Surrogate-model predictions for possibly hypothetical materials (not calculations)

Calculations on Li$_2$SnSe$_2$S [Cmc2$_1$] with ML-r2SCAN and r2SCAN+rVV10 yield a static dielectric constant of 7.8.

With ML-r2SCAN and r2SCAN+rVV10, we obtain for Na$_2$P$_3$ [Fmmm] a static dielectric constant of 9.4.

With ML-r2SCAN and r2SCAN+rVV10, we obtain for K2Li2USe4 [P21/m] a static dielectric constant of 9.9.

Calculations on Y$_2$Co(SeO$_4$)$_2$(TeO$_3$)$_2$ [P$\bar{1}$] with ML-r2SCAN+U and HSE06 yield a static dielectric constant of 8.5.

With ML-r2SCAN and r2SCAN+rVV10, we obtain for Ba$_9$Al$_4$B$_2$P$_{12}$ [I$\bar{4}$2m] a static dielectric constant of 16.7.

Calculations on NaBi(CO$_3$)$_2$ [Pmc2$_1$] with ML-r2SCAN+U and HSE06 yield a static dielectric constant of 14.6.

Calculations on Li$_2$CdS$_2$ [P2$_1$/c] with ML-r²SCAN yield a static dielectric constant of 11.0.

Calculations on Ag(SO$_2$)(AsF$_6$) [P2$_1$/c] with ML-r2SCAN and HSE06 yield a static dielectric constant of 4.80.

With ML-HSE, we obtain for Na16In4SnTe12 [I23] a static dielectric constant of 13.6.

Calculations on BiSc$_3$O$_6$ [P2/c] with ML-r²SCAN yield a static dielectric constant of 31.5.

With ML-PBEsol+U, we obtain for La$_2$NiSiO$_6$ [R$\bar{3}$] a static dielectric constant of 25.4.

With ML-r2SCAN+rVV10, with PBEsol+U's ε∞, we obtain for Sr2FeCO5 [Pnma] a static dielectric constant of 11.9.

Calculations on NaLiSi2O5·2H2O [C2/c] with ML-r²SCAN yield a static dielectric constant of 5.47.

With ML-r2SCANh, we obtain for NaLaZnO3 [Imm2] a static dielectric constant of 17.4.

With ML-r2SCAN and HSE06, we obtain for C$_{15}$H$_{14}$N$_2$O$_2$ [R$\bar{3}$c] a static dielectric constant of 3.74.

With ML-r²SCAN, we obtain for Y2NiPtO5 [R-3m] a static dielectric constant of 18.1.